Estimated by a model fitted to DFT

Crystal; Symmetry; Case; Theory; Result
β-Ga2O3; -; one C atom in place of a host Ga atom and an interstitial Cr atom on neighbouring sites; estimated HSE06; energy lowering upon pairing, C_Ga(+1) + Cr_i(+3) → C_Ga–Cr_i(+4) 0.26 eV
cubic InP; F-43m; Cd substituting for In next to interstitial Na; ML-estimated HSE06; neutral-state association energy 1.78 eV
alpha-quartz SiO2; P3221; Nb on Si's site next to interstitial Na; ML-estimated HSE06; association energy for Nb_Si(-1) + Na_i(-1) → Nb_Si–Na_i(-2) 0.47 eV
crystalline InGaZnO4, with Ga and Zn ordered in rows; -; Ga on Zn's site next to interstitial H; estimated HSE06; pair binding energy (Ga_Zn(+1) + H_i(+1) → Ga_Zn–H_i(+2)) -0.49 eV
germanium; -; one In atom in place of a host Ge atom as a nearest neighbour of the I_Ge substitutional defect; surrogate HSE06; charge-conserving binding energy for I_Ge(+1) + In_Ge(-1) → I_Ge–In_Ge(0) 0.93 eV
ferroelectric orthorhombic HfO2; -; nearest-neighbour configuration of the Na interstitial and Te occupying one O site; ML-predicted HSE06; binding energy (positive if they attract) (Fermi level at the conduction band's bottom) 0.66 eV
cubic Y2O3; Ia-3; S substituting for O with substitutional Ge on the Y site as its nearest neighbour; surrogate HSE06; energy lowering upon pairing, Ge_Y(-3) + S_O(0) → Ge_Y–S_O(-3) 1.26 eV
4H-SiC; P63mc; complex of Ag in place of one C atom and Sc on the Si site; estimated HSE06; pair binding energy (Ag_C(+2) + Sc_Si(0) → Ag_C–Sc_Si(+2)) 1.72 eV
c-Si; -; nearest-neighbour configuration of a single N interstitial and the Cr interstitial; ML-predicted HSE06; complex binding energy for total charge 0 1.89 eV
bixbyite In2O3; -; Cd_In substitutional defect and a single Ga atom replacing In side by side; ML-predicted HSE06; binding energy of the neutral pair 0.24 eV
wurtzite GaN; P63mc; C at an interstitial site and an interstitial N atom side by side; surrogate HSE06; binding energy (positive if they attract) (Fermi level at the valence band's top) 0.25 eV
θ-Al2O3; -; substitutional Zn on the Al site in the first coordination shell of the Al vacancy; ML-predicted HSE06; pair binding energy for a Fermi level at the valence band's top -0.18 eV
SiGe, ordered as zinc blende (the real alloy is random); -; complex of substitutional Ag on the Ge sublattice and a B atom occupying a Ge site; ML-estimated HSE06; reaction energy gain for Ag_Ge(0) + B_Ge(-1) → Ag_Ge–B_Ge(-1) 0.2 eV
β-Si3N4; -; nearest-neighbour pair of Ti occupying one Si site and the Zn_Si substitutional defect; surrogate HSE06; binding energy (Fermi level at the conduction band's bottom) -1.45 eV
Hf0.5Zr0.5O2 in hafnia's polar orthorhombic form, with Hf and Zr in alternate (001) planes; -; La_Hf-Zr_Hf pair; ML-estimated HSE06; binding energy for La_Hf(-1) + Zr_Hf(-2) → La_Hf–Zr_Hf(-3) -0.07 eV
rhombohedral LaAlO3; -; interstitial H next to a N_i interstitial; estimated HSE06; binding energy (Fermi level at the valence band's top) -0.05 eV
zinc-blende AlAs; -; N_As substitution next to a Re_Al substitution; ML-estimated HSE06; stabilization energy of the pair in N_As(0) + Re_Al(-1) → N_As–Re_Al(-1) 0.51 eV
rutile SnO2; P42/mnm; Be on Sn's site next to Ca on Sn's site; estimated HSE06; binding energy (positive if they attract) (Fermi level at mid-gap) 1.06 eV
diamond; -; nearest-neighbor pair of a H_i interstitial and phosphorus at a carbon site; ML-HSE06; Fermi-level-dependent binding energy at mid-gap 0.21 eV
monoclinic ZrO2; P21/c; Fe_Zr substitution paired with tantalum on the zirconium site; surrogate HSE06; pair binding energy for a Fermi level at the conduction band's bottom 0.12 eV
ZrSiO4; I41/amd; Al on Si's site next to Mg on Si's site; surrogate HSE06; charge-conserving binding energy for Al_Si(0) + Mg_Si(+1) → Al_Si–Mg_Si(+1) 0.81 eV